ML-r2SCAN+rVV10 gives triclinic C32H22Cl2Ir2Te4Zn (P-1) a hole effective mass of 7.2 m_e.

ML-HSE06 predicts that rhombohedral CuPTe3 (R-3) has an estimated bandgap of 0.29 eV.

ML-r2SCAN with hybrid band edges predicts that amorphous Ga0.7Al0.3O1.09N0.27 on GaN (remark: a learned potential made the glass; this method failed a lab check) has a conduction-edge offset (Ga0.7Al0.3O1.09N0.27 minus GaN) of 0.68 eV.

an ML model of a dielectric-dependent hybrid + SOC gives the PbTi0.75Zr0.25O3/CaZrO3 interface grown on SrTiO3(001) (remark: this method failed a lab check) a CBO (CaZrO3 relative to PbZr0.25Ti0.75O3) of 2.36 eV.

ML-PBEsol gives orthorhombic Y7In3N2(110) (Cmmm) a WF of 2.99 eV.

ML-r2SCAN predicts that rhombohedral TlRhF6 (R-3) (remark: without LO-TO splitting) has a highest Γ-point phonon frequency of 574 1/cm.

ML-r2SCAN gives rhombohedral WRh2Pt (R-3m) a shear modulus μ of 130 GPa.

ML-r2SCAN+rVV10 predicts that NiAs3 (Im-3) has an estimated bandgap of 0.00 eV.

ML-r2SCAN gives tetragonal Co3Al5 (P-4n2) an average linear thermal expansion coefficient at 300 K of 9.9 ×10⁻⁶ K⁻¹.

ML-r2SCAN gives orthorhombic Ta3AuN(131) (Cmcm) a specific surface energy of 2.23 J/m².

ML-r2SCAN gives KCAu (P63mc) a shear modulus μ of 20.8 GPa.

ML-r2SCAN+rVV10 with HSE06 band edges gives the rhombohedral CaCO3 (21-34)/orthorhombic LaAsTe (001) interface a VBO (CaCO3 relative to LaAsTe) of -4.06 eV.